| Formula | Space group | Case | Theory | Remark | Result |
|---|---|---|---|---|---|
| orthorhombic La3NS3 | Pnma, #62 | - | ML-r2SCAN | - | elastic tensor component C13 36 GPa |
| (101)-oriented monoclinic Ba9Pr2S12 surface | C2/m, #12 | from the bulk band edges | ML-HSE06 | 4f levels left out | EA 2.06 eV |